Compound & Functional & Remark & Result \\
\hline
ilmenite-type CaSnO$_{3}$ (0001)/YPO$_{4}$ (100) & ML-r²SCAN+rVV10 with HSE06 band edges & - & valence-band edge of CaSnO$_{3}$ above that of YPO$_{4}$ 1.24 eV \\
F-43m GaP(110) on R-3m RbHoSe2(10-11) & ML-r²SCAN+rVV10 with HSE06 band edges & 4f levels left out & valence-band edge of GaP above that of RbHoSe$_{2}$ 0.26 eV \\
Ca$_{4}$Bi$_{2}$O (001)/MgSe (100) & ML-r²SCAN+rVV10 with HSE06 band edges & - & valence-band edge of Ca$_{4}$Bi$_{2}$O above that of MgSe 1.99 eV \\
RbLaO$_{2}$ (10-14)/rhombohedral Ga$_{2}$O$_{3}$ (01-12), lattice match 2 & ML-r²SCAN+rVV10 with HSE06 band edges & - & valence-band edge of RbLaO$_{2}$ above that of Ga$_{2}$O$_{3}$ 0.55 eV \\
Hf$_{2}$N$_{2}$S (01-11)/SrCaGe (001) & ML-r²SCAN+rVV10 with HSE06 band edges & - & valence-band edge of Hf$_{2}$N$_{2}$S above that of SrCaGe -1.57 eV \\
KZnF$_{3}$ (100)/Se (10-10) & ML-r²SCAN+rVV10 with HSE06 band edges & - & valence-band edge of KZnF$_{3}$ above that of Se -2.16 eV \\
F-43m BeSe(110) on Cmce FeSi2(010) & ML-r²SCAN+rVV10 with HSE06 band edges & - & valence-band edge of BeSe above that of FeSi$_{2}$ -1.10 eV \\
Ba$_{2}$SnO$_{4}$ (001)/CuInSe$_{2}$ (101) & ML-r²SCAN+rVV10 with HSE06 band edges & - & valence-band edge of Ba$_{2}$SnO$_{4}$ above that of CuInSe$_{2}$ -1.28 eV \\
KMgF$_{3}$ (110)/SiC (100) [F-43m], lattice match 4 & ML-r²SCAN+rVV10 with HSE06 band edges & - & valence-band edge of KMgF$_{3}$ above that of SiC -5.77 eV \\
SrS (100)/orthorhombic CaSnO$_{3}$ (010) & ML-r²SCAN+rVV10 with HSE06 band edges & - & valence-band edge of SrS above that of CaSnO$_{3}$ 1.59 eV \\
P-3m1 La2O3(0001) on I4/mmm Ba4As2O(001) & ML-r²SCAN+rVV10 with HSE06 band edges & - & valence-band edge of La$_{2}$O$_{3}$ above that of Ba$_{4}$As$_{2}$O -2.82 eV \\
MgI$_{2}$ (0001)/Zn$_{2}$SnO$_{4}$ (001) [spinel (100)] & ML-r²SCAN+rVV10 with HSE06 band edges & - & valence-band edge of MgI$_{2}$ above that of Zn$_{2}$SnO$_{4}$ -0.39 eV \\
Ag$_{3}$PSe$_{4}$ (010)/rhombohedral Ga$_{2}$O$_{3}$ (01-12), lattice match 2 & ML-r²SCAN+rVV10 with HSE06 band edges & - & valence-band edge of Ag$_{3}$PSe$_{4}$ above that of Ga$_{2}$O$_{3}$ 2.43 eV \\
Fm-3m SnTe(100) on F-43m GaN(110) & ML-r²SCAN+rVV10 with HSE06 band edges & - & valence-band edge of SnTe above that of GaN 2.36 eV \\
cubic CdS (110)/YOF (0001) & ML-r²SCAN+rVV10 with HSE06 band edges & - & valence-band edge of CdS above that of YOF 1.37 eV \\
LiF (100)/rhombohedral Al$_{2}$O$_{3}$ (01-12), lattice match 2 & ML-r²SCAN+rVV10 with HSE06 band edges & - & valence-band edge of LiF above that of Al$_{2}$O$_{3}$ -2.99 eV \\
Sr$_{2}$Ge (100)/rhombohedral Ga$_{2}$O$_{3}$ (01-12), lattice match 2 & ML-r²SCAN+rVV10 with HSE06 band edges & - & valence-band edge of Sr$_{2}$Ge above that of Ga$_{2}$O$_{3}$ 3.99 eV \\
GaPO$_{4}$ (10-10)/AlInAs$_{2}$ (100) [zincblende (110)] & ML-r²SCAN+rVV10 with HSE06 band edges & - & valence-band edge of GaPO$_{4}$ above that of AlInAs$_{2}$ -4.84 eV \\
Pnma Sb2S3(100) on P63/mmc MoTe2(0001) & ML-r²SCAN+rVV10 with HSE06 band edges & - & valence-band edge of Sb$_{2}$S$_{3}$ above that of MoTe$_{2}$ -0.56 eV \\
LiOH (001)/MgCl$_{2}$ (0001) & ML-r²SCAN+rVV10 with HSE06 band edges & - & valence-band edge of LiOH above that of MgCl$_{2}$ 2.94 eV \\
Zr$_{3}$GeO$_{8}$ (001)/CuInS$_{2}$ (101) & ML-r²SCAN+rVV10 with HSE06 band edges & - & valence-band edge of Zr$_{3}$GeO$_{8}$ above that of CuInS$_{2}$ -3.18 eV \\
CsAuCl$_{3}$ (112)/ZrOS (100) & ML-r²SCAN+rVV10 with HSE06 band edges & - & valence-band edge of CsAuCl$_{3}$ above that of ZrOS 0.00 eV \\
SiC (110) [F-43m]/AlAs (110), lattice match 2 & ML-r²SCAN+rVV10 with HSE06 band edges & - & valence-band edge of SiC above that of AlAs -0.67 eV \\
K$_{3}$Sb (0001)/SrSi$_{6}$N$_{8}$ (110) & ML-r²SCAN+rVV10 with HSE06 band edges & - & valence-band edge of K$_{3}$Sb above that of SrSi$_{6}$N$_{8}$ 1.71 eV \\